Surrogate-model predictions

| formula | space group | case | theory | pairing energy (positive if bound) for (B_Si–Sn_C)′ from B_Si′ + Sn_C× [eV] |
|---|---|---|---|---|
| 4H-SiC | No. 186 | B on the Si site neighboring Sn on the C site | estimated DFT-HSE06 | 1.32 |